amorphous Si42Sr41B17 oxide by ML-r2SCAN+rVV10 (remark: a learned potential made the glass) → E_form -3.10 eV per atom
amorphous Ta73Ga15Zr12 oxide by ML-r2SCAN+rVV10 (remark: a learned potential made the glass) → E_form -2.97 eV per atom
a-Sn₀.₃₁Ga₀.₂₆Al₀.₂₂In₀.₂₁O₁.₆₅₅ by ML-r2SCAN+rVV10 (remark: a learned potential made the glass) → E_form -2.12 eV per atom
a-Si₀.₅₂Zr₀.₃₆Al₀.₁₂O₁.₉₄ by ML-r2SCAN+rVV10 (remark: a learned potential made the glass) → E_form -3.21 eV per atom
amorphous Ta81Ca19 oxide by ML-r2SCAN+rVV10 (remark: a learned potential made the glass) → E_form -3.11 eV per atom
a-As₃₀S₂₅Te₄₅ by ML-r2SCAN+rVV10 (remark: a learned potential made the glass) → E_form 0.05 eV per atom
a-N₁₃W₄₆Y₄₁ by ML-r2SCAN (remark: a learned potential made the glass) → E_form 0.00 eV per atom
Ba₅₆Ti₄₄ metallic glass by ML-r2SCAN (remark: a learned potential made the glass) → E_form 0.12 eV per atom